Read every value below as a machine-learned estimate of what the stated method would give, not as a calculation or measurement. Some random noise has been added.

As for the nearest-neighbour pair of B occupying one Si site and a single Ag atom replacing Si in silicon, the complex binding energy (sum of the two neutral formation energies minus that of the neutral pair) with ML-estimated HSE06 comes out at 0.2 eV.
Within the ML-estimated HSE06 approximation, the total vacancy-dopant binding energy for the vacancy-centred SiNV cluster in Ge (Fd-3m) (remark: all defects neutral) takes the value 1.6 eV.
Property: attachment energy (one extra neutral interstitial joining a neutral cluster, positive if bound); system: the vacancy-centred N3V cluster in germanium after capturing an interstitial Fe atom; ML-estimated HSE06 value: 1.95 eV.
Note on Mo substituting for Ge and a substitutional Te atom in adjacent positions in the germanium lattice: neutral-pair binding energy with ML-estimated HSE06 is about 1.8 eV.
As for SiGe, ordered as zinc blende (the real alloy is random) containing Bi occupying one Ge site and Sc occupying one Ge site as nearest neighbours, the neutral-pair binding energy with ML-estimated HSE06 comes out at 1.1 eV.
